Estimated by a model fitted to DFT

compound, symmetry, case, functional, result
monoclinic hafnia, P2_1/c, complex of a Sr atom occupying a Hf lattice site and a Be atom occupying a Hf lattice site, estimated HSE06 hybrid DFT, binding energy (positive if they attract) (Fermi level at the host's own trapped hole's level) 1.07 eV
hexagonal lanthana, P-3m1, complex of a Sn atom occupying a La lattice site and a C atom occupying a La lattice site, surrogate HSE06 hybrid DFT, binding energy (positive if they attract) (between neutral defects) 2.81 eV